Predictions of a model fitted to DFT for real and hypothetical materials (not simulated directly).

## Mg$_2$SnSiN$_4$ (space group #82), Al$_{Si}$ defect
ML-HSE06 results
remark: further charges may be stable
acceptor ionization energy (0/1−): 0.73 eV

## zinc fluoride (space group #136), H$_{i}$ defect
ML-r²SCAN with HSE06 band edges results
remark: further charges may be stable
acceptor ionization energy (0/1−): 5.50 eV

## Sc5In10Sb9S9 (space group C2/c), Si on Sb's site
ML-HSE06 results
remark: further charges may be stable
acceptor ionization energy (0/1−): 0.01 eV

## Cs$_3$ScGa$_2$Au$_3$N$_{39}$ (space group #15), K$_{Au}$ defect
ML-DD-RSH-CAM results
remark: further charges may be stable
acceptor ionization energy (0/1−): 3.12 eV

## Tl2TeI6 (space group P21/c), I vacancy
ML-DD-RSH-CAM results
remark: further charges may be stable
acceptor ionization energy (0/1−): 1.53 eV

## SrNbSb5Mo2O22 (space group P2), Sr vacancy
ML-HSE06 results
remark: further charges may be stable
acceptor ionization energy (0/1−): 1.09 eV

## CaCd$_2$Sb$_2$ (space group #164), V$_{Cd}$ defect
ML-r²SCAN+rVV10 with HSE06 band edges results
remark: further charges may be stable
acceptor ionization energy (0/1−): 0.00 eV

## PbGe4Te4Se (space group R3m), Ge vacancy
ML-HSE06 results
remark: further charges may be stable
acceptor ionization energy (0/1−): 0.00 eV

## BaNp3Sn3S10 (space group P213), C on S's site
ML-r²SCAN with HSE06 band edges results
remark: further charges may be stable
acceptor ionization energy (0/1−): 0.72 eV

## K2Mg3SiP4 (space group P-3m1), K on P's site
ML-r²SCAN+rVV10 with HSE06 band edges results
remark: further charges may be stable
acceptor ionization energy (0/1−): 1.33 eV

## GaAlP$_2$ (space group #160), As$_{P}$ defect
ML-HSE06 results
remark: further charges may be stable
acceptor ionization energy (0/1−): 2.47 eV

## Ni$_{15}$CoSi$_8$O$_{32}$ (space group #12), H$_{O}$ defect
ML-HSE06 results
remark: further charges may be stable
acceptor ionization energy (0/1−): 3.37 eV

## BaZn$_2$(PO$_4$)$_2$ (space group #14), Ag$_{Ba}$ defect
ML-r²SCAN with HSE06 band edges results
remark: further charges may be stable
acceptor ionization energy (0/1−): 2.24 eV

## Sr$_2$Ge$_5$N$_8$ (space group #31), V$_{N}$ defect
ML-HSE06 results
remark: further charges may be stable
acceptor ionization energy (0/1−): 2.44 eV

## Ac$_2$HgSe$_4$ (space group #166), Pb$_{Ac}$ defect
ML-r²SCAN+rVV10 with HSE06 band edges results
remark: further charges may be stable
acceptor ionization energy (0/1−): 0.58 eV

## Cu$_2$Al$_2$OS$_3$ (space group #5), V$_{Al}$ defect
ML-r²SCAN with HSE06 band edges results
remark: further charges may be stable
acceptor ionization energy (0/1−): 0.49 eV